Values estimated by a neural network for materials that may not exist (not first-principles results)

## WSi3 in contact with a-HfO2, with 7 interfacial O atoms per nm²
ML-r²SCAN results
remark: a learned potential made the glass; this method failed a lab check
effective metal work function: 3.91 eV

## trigonal MnFeSn [P-3m1]
ML-r²SCAN results
shear elastic modulus: 40.7 GPa

## crystalline V3HfN4 in contact with a-HfO2
ML-r²SCAN results
remark: a learned potential made the glass
unrelaxed work of adhesion: 2.00 J m-2

## orthorhombic Mg3CrN4 [Pmn21], antisite N on the Mg sublattice
ML-r2SCAN with HSE06 band edges results
remark: further charges may be stable
(1−/0) charge transition level above the VBM: 2.06 eV

## orthorhombic Ti3O2N2 [Cmmm]
ML-r²SCAN results
incompressibility: 239 GPa

## TlNpSnCl6 [P21/c]
ML-r2SCAN+U+rVV10 results
me*: 23.9 m_0

## (100)-oriented orthorhombic BiScO3 surface [Pnma], from the bulk band edges
ML-HSE results
ionization potential (IP): 6.35 eV

## Mg in W at 400 K
ML-r²SCAN results
GB segregation free energy: -0.85 eV

## β-Al0.75Ga1.25O3/β-Al1.25Ga0.75O3 heterojunction on a (010) β-Al0.25In0.25Ga1.5O3 substrate
an ML model of a dielectric-dependent hybrid + SOC results
remark: this method failed a lab check
valence band offset of β-Al0.75Ga1.25O3 with respect to β-Al1.25Ga0.75O3: 0.10 eV

## tetragonal ZnFe5Co2Rh3 [I4/mmm]
ML-r²SCAN results
incompressibility: 197 GPa

## cubic CuO3 [Fd-3m]
ML-r²SCAN results
shear elastic modulus: 44.9 GPa

## Cd(0001) on a rock salt-structured VC(001) substrate
ML-r2SCAN+rVV10 results
remark: this method failed a lab check
W_sep: 1.07 J m-2

## Zn2SnSiP4 [I-42m], (001) surface
ML-r2SCAN+rVV10 results
E_surf: 1.06 J m-2

## (001)-oriented monoclinic BaThWN4 surface [P21/m], from the bulk band edges
ML-HSE results
ionization potential (IP): 3.18 eV

## triclinic C22H20N4O6 [P-1]
ML-HSE06, on the structure from r2SCAN results
optical dielectric constant ε∞ calculated with HSE06: 2.97

## amorphous gallium scandium oxide (Ga0.91Sc0.09O1.5)
ML-r2SCAN+rVV10 results
remark: a learned potential made the glass
density: 5.11 g/cc

## Hf3WN6 [P2/m]
ML-r²SCAN results
enthalpy of formation: -1.41 eV per atom

## (001)-oriented orthorhombic VAl4Mo4 surface [Fmmm]
ML-RPBE results
RPBE adsorption energy of N: -1.19 eV

## Cu with P in solid solution (750 K)
ML-r²SCAN results
GB segregation free energy: -0.84 eV

## a-Se–S (59 at.% Se and 41 at.% S)
ML-r²SCAN results
remark: a learned potential made the glass
static dielectric constant: 6.34

## tetragonal NiB3Mo [P4mm]
ML-r²SCAN results
incompressibility: 290 GPa

## (010)-oriented orthorhombic CaZn6PdPt4 surface [Pmmn]
ML-r²SCAN results
E_surf: 1.14 J m-2

## CsAcHgTe3 [Cmcm]
ML-r2SCAN+rVV10 results
enthalpy of formation: -1.26 eV per atom

## orthorhombic PtO2 [Pnnm], N replacing O
ML-HSE results
remark: further charges may be stable
(0/1+) charge transition level above the VBM: 0.17 eV